# Output of a DFT surrogate for possibly hypothetical materials

ML-r²SCAN run on Ir2InGe2 [I4/mmm] finished: plasma frequency = 5.0 eV
ML-r²SCAN run on KVO(P2O7) [Cmcm] finished: estimated band gap = 1.8 eV